We used a machine-learned model to estimate what the named method would give for every value below; these are not calculations or measurements. Some random noise has been added.

We consider a single Hf interstitial at the plane of contact between ScPt (relaxed from COD 1523662) and SiGe(001) (remark: an idealized interface), for which the ML-r2SCAN interfacial segregation energy is -1.7 eV.
Based on ML-r2SCAN, the segregation energy per atom (most stable interface position minus a position inside the semiconductor) for one As atom in place of a host Si atom at the IrSn2/Si(110) interface (remark: an idealized interface) is estimated at -0.91 eV.
In the ML-r2SCAN description of the ErSi (CrB type)/SiGe(001) interface with S at a site normally held by Si (remark: an idealized interface), the segregation energy (negative when the best interface site is more stable than a site inside the semiconductor) is about -5.2 eV.
The short answer is that the ML-r2SCAN minimum segregation energy (interface minus semiconductor interior, at the most favourable site) for a single C interstitial located at the Si(001)/Ga boundary (remark: an idealized interface) is about -1.8 eV.
ML-r2SCAN | the P_Si substitutional defect at the Si(110) face beneath a layer of GdSi (FeB type) (remark: an idealized interface) | segregation energy (minimum dopant energy over interface sites minus its energy within the semiconductor) | about -0.9 eV
The ML-r2SCAN functional places the segregation energy for an interface between Ca and Si(111) containing Ru at an interstitial site (remark: an idealized interface) at about -1.0 eV.
In this work, the bulk-to-interface transfer energy (dopant energy at the best interface site minus that in the semiconductor) for an interface between Tl and SiGe(110) containing an interstitial F atom (remark: an idealized interface) at the ML-r2SCAN level is -2.0 eV.
The value we adopt for the ML-r2SCAN best-site segregation energy (interface minus semiconductor interior) of the Fe interstitial at the junction of amorphous SrO and SiGe(001) (remark: an idealized interface; a learned potential made the glass) is 0.2 eV.
Question: For the N_Si substitutional defect at the interface that Si(111) forms with Zr2Cu (remark: an idealized interface), what is the interface segregation energy (lowest-energy interface site minus semiconductor bulk site) in ML-r2SCAN? Answer: -2.7 eV.
Evaluating the segregation energy (energy change on moving the dopant from inside the semiconductor to its most stable interface site) for a single Be atom replacing Ge located at the Ge(001)/V3Si boundary (remark: an idealized interface) with ML-r2SCAN gives -0.7 eV.
[ML-r2SCAN] The dopant segregation energy (best interface site relative to the semiconductor interior, negative if the interface is preferred) for an interstitial vanadium atom placed at the amorphous Zr0.9Y0.1O1.95-on-Si(001) interface (remark: an idealized interface; a learned potential made the glass) is -0.12 eV.
Modelling Al on the Si sublattice at the interface that Si(001) forms with Pd2B (relaxed from COD 1511294) (remark: an idealized interface) with ML-r2SCAN, one finds that the segregation energy (final minus initial energy as the dopant leaves the semiconductor interior for the best interface site) is -2.0 eV.
For reference, the ML-r2SCAN dopant segregation energy (best interface site relative to the semiconductor interior, negative if the interface is preferred) for a single Te atom replacing Si placed at the TiIr3-on-Si(001) interface (remark: an idealized interface) is about -1.47 eV.
Question: For an interstitial Ru atom sitting between the Y film and the Ge(111) surface (remark: an idealized interface), what is the interface segregation energy (lowest-energy interface site minus semiconductor bulk site) in ML-r2SCAN? Answer: about -2.0 eV.
Question: For one C atom in an interstitial position where Pd5B2 (relaxed from COD 1525620) meets Si(111) (remark: an idealized interface), what is the minimum segregation energy (interface minus semiconductor interior, at the most favourable site) in ML-r2SCAN? Answer: -1.6 eV.
If you need the segregation energy (dopant energy at the best interface site minus that inside the semiconductor) for the Y3Au2/Si(001) heterointerface hosting P substituting for Si (remark: an idealized interface), ML-r2SCAN gives -0.9 eV.
